Surrogate-model predictions for known or invented materials (not first-principles results):

In5C3 (P-3m1), (01-11) surface by an ML model of the study of adsorption in HSE06 (starting from r²SCAN's structures) => S adsorption energy (HSE06) -0.7 eV
orthorhombic Dy<sub>3</sub>Ru<sub>2</sub>P<sub>3</sub> (010) surface (Cmcm) by ML-RPBE => RPBE-calculated carbon adsorption energy ΔE_C* 2.5 eV
Th2Fe3Si4 (Cmcm), (131) surface by ML-RPBE => RPBE-calculated hydrogen adsorption energy ΔE_H* -0.6 eV
orthorhombic TiCoSi (210) surface (Pnma) by an ML model of the study of adsorption in HSE06+D4 (starting from r²SCAN's structures) => adsorption energy of carbon from HSE06 with the D4 dispersion correction 1.9 eV
Hf28N29 (R-3m), (10-14) surface by ML-r2SCAN => DFT-r2SCAN adsorption energy of atomic hydrogen -0.8 eV
Ga2Sb6Te9Se3 (Pm), (010) surface by ML-RPBE => RPBE-calculated hydrogen adsorption energy ΔE_H* 0.4 eV
LiPd6Ga2 (P42/mnm), (301) surface by ML-r2SCAN => DFT-r2SCAN adsorption energy of atomic nitrogen 0.8 eV
tetragonal CdAl<sub>2</sub>SnP<sub>4</sub> (103) surface (I-4) by an ML model of the study of adsorption in HSE06 (starting from r²SCAN+rVV10's structures) => O adsorption energy (HSE06) -0.3 eV